According to ML-r2SCAN+rVV10, P4/mmm MnIr(101) on I-4 Cu2ZnSnS4(100) (remark: this method failed a lab check) has a work of separation W_sep of 2.28 J/m2.